Machine-learning estimates, not calculations

Calculations on HgIn(01-12) (R-3m)/TiGa3(112) (I4/mmm) with surrogate r2SCAN+rVV10 yield a work of separation (WoS) of 1.44 J m⁻².